Estimates for ideal, clean interfaces

[ML-predicted r2SCAN+rVV10] I4/mmm TiAl3(001) on P4/nmm HfSiS(001): work of separation = 1.46 J/m²
[ML-predicted r2SCAN+rVV10] Ta(100) on top of Zr9S2(001): work of separation = 3.85 J/m²
[ML-predicted r2SCAN+rVV10] Ru7B3(0001) on top of Cu2SnTe3(101): work of separation = 2.85 J/m²
[ML-predicted r2SCAN+rVV10] R-3c LaAlO3(10-14) on Fm-3m SrO(100): work of separation = 0.85 J/m²
[ML-predicted r2SCAN+rVV10] YMg(111) on top of Ir(100): work of separation = 4.5 J/m²
[ML-predicted r2SCAN+rVV10] SrCuAs(0001) on top of CaMg2As2(0001): work of separation = 1.19 J/m²
[ML-predicted r2SCAN+rVV10] I-43m Pd16S7(110) on P-6m2 MoC(10-10): work of separation = 3.08 J/m²
[ML-predicted r2SCAN+rVV10] P6/mmm ScB2(0001) on Pm-3m CoAl(110): work of separation = 4.91 J/m²